Estimated by a model fitted to DFT

1. zinc monoxide, niobium-beryllium pair (NbZn–BeZn): ML-HSE06 hybrid DFT (remark: shallow levels aren't counted) (2+/3+) CTL above the VBM 1.55 eV
2. aluminium nitride, strontium-calcium pair (SrAl–CaAl): ML-estimated HSE06 hybrid DFT (remark: shallow levels aren't counted) (+/2+) CTL above the VBM 0.28 eV
3. bixbyite yttrium sesquioxide, sodium-fluorine pair (NaY–FO): ML-predicted HSE06 hybrid DFT (remark: shallow levels aren't counted) (0/+) CTL above the VBM 0.74 eV
4. cubic diamond (carbon), selenium-vacancy complex (VC–SeC): ML-estimated HSE06 hybrid DFT (remark: shallow levels aren't counted) (2-/-) CTL above the VBM 4.71 eV
5. orthorhombic hafnium(IV) oxide (space group Pca2$_{1}$), tungsten-manganese pair (WHf–MnHf): ML-estimated HSE06 hybrid DFT pair binding energy (isolated defects minus complex) for neutral pair from neutral constituents 2.07 eV
6. ZnTe (space group F-43m), Zr migration by the interstitial mechanism, zinc-blende, charge +2: surrogate r2SCAN meta-GGA migration barrier 1.45 eV
7. gallium monophosphide, sulfur-lithium pair (SP–LiGa): estimated HSE06 hybrid DFT pair binding energy (isolated defects minus complex) for $\mathrm{Li_{Ga}}^{-}$ + $\mathrm{S_{P}}^{+}$ -> ($\mathrm{Li_{Ga}}$-$\mathrm{S_{P}}$)$^{0}$ 0.99 eV
8. theta-aluminum(III) oxide, vacancy-yttrium pair (VO–YAl): ML-HSE06 hybrid DFT pair binding energy (isolated defects minus complex) for neutral pair from neutral constituents 0.59 eV
9. gallium mononitride, vacancy-iodine pair (VGa–IN): ML-estimated HSE06 hybrid DFT pair binding energy (isolated defects minus complex) for neutral pair from neutral constituents 7.35 eV
10. monoclinic hafnium zirconate (space group Pc), rhenium-lanthanum pair (ReZr–LaHf), ordered alloy phase: estimated HSE06 hybrid DFT (remark: shallow levels aren't counted) (5-/4-) CTL above the VBM 5.55 eV
11. β-gallium sesquioxide, tellurium-aluminum pair (TeO–AlGa): ML-HSE06 hybrid DFT (remark: shallow levels aren't counted) (0/2+) CTL above the VBM 1.65 eV
12. ordered zinc-blende SiGe, interstitial vanadium diffusion, q = -1: estimated HSE06 hybrid DFT migration barrier 1.38 eV
13. zinc-blende ZnS (space group F-43m), F on S's site next to interstitial C: ML-predicted HSE06 hybrid DFT (remark: shallow levels aren't counted) (0/+) CTL above the VBM 1.7 eV
14. 4H-carborundum, nitrogen-chlorine pair (NC–ClSi): estimated HSE06 hybrid DFT pair binding energy (isolated defects minus complex) for n-type limit, E$_{F}$ = E$_{c}$ 2.52 eV
15. gallium monoarsenide, vacancy-lanthanum pair (VAs–LaGa): ML-HSE06 hybrid DFT pair binding energy (isolated defects minus complex) for $\mathrm{La_{Ga}}^{0}$ + $\mathrm{Va_{As}}^{-}$ -> ($\mathrm{La_{Ga}}$-$\mathrm{Va_{As}}$)$^{-}$ 1.09 eV
16. α-quartz SiO2 (space group P3221), Se on O's site next to a vacancy of Si: surrogate HSE06 hybrid DFT (remark: shallow levels aren't counted) (4-/2-) CTL below the CBM 0.86 eV
17. cubic diindium trioxide, yttrium-calcium pair (YIn–CaIn): estimated HSE06 hybrid DFT (remark: shallow levels aren't counted) (0/+) CTL below the CBM 2.18 eV
18. MoS2 (space group P63/mmc), Cu migration by the interstitial mechanism, bulk 2H, charge +2: ML-predicted HSE06 hybrid DFT migration barrier 0.66 eV
19. monoclinic zirconium(IV) oxide, interstitial vanadium diffusion, q = +3: surrogate r2SCAN meta-GGA migration barrier 2.33 eV
20. germanium, hydrogen-chromium pair (HGe–CrGe): estimated HSE06 hybrid DFT (remark: shallow levels aren't counted) (2-/-) CTL above the VBM 0.04 eV
21. cubic scandium sesquioxide (space group Ia$\bar{3}$), magnesium-indium pair (MgSc–InSc): estimated HSE06 hybrid DFT pair binding energy (isolated defects minus complex) for neutral pair from neutral constituents 0.07 eV
22. h-boron nitride (space group P6$_{3}$/mmc), potassium-silicon pair ($\mathrm{K_{i}}$–$\mathrm{Si_{B}}$): ML-predicted HSE06 hybrid DFT pair binding energy (isolated defects minus complex) for $\mathrm{Si_{B}}^{0}$ + $\mathrm{K_{i}}^{+}$ -> ($\mathrm{Si_{B}}$-$\mathrm{K_{i}}$)$^{+}$ 0.49 eV
23. wurtzite BeO (space group P63mc), C on O's site next to Zn on Be's site: ML-estimated HSE06 hybrid DFT (remark: shallow levels aren't counted) (-/0) CTL above the VBM 4.17 eV
24. β-trisilicon tetranitride, $\mathrm{Sb_{i}}$ diffusion, q = -1: ML-estimated HSE06 hybrid DFT migration barrier 0.35 eV